Surrogate-model predictions

CuAu-I ordered InGaAs2 in P-4m2, vacancy of As next to interstitial Fe, an ordered alloy by estimated HSE06 (remark: shallow levels aren't counted) → (+2/+1) level measured from the valence band maximum 0.2 eV
α-quartz SiO2, nearest-neighbour pair of one Li atom in an interstitial position and P at a site normally held by Si by ML-predicted HSE06 (remark: shallow levels aren't counted) → ε(+2/0) referenced to the valence band edge 4.31 eV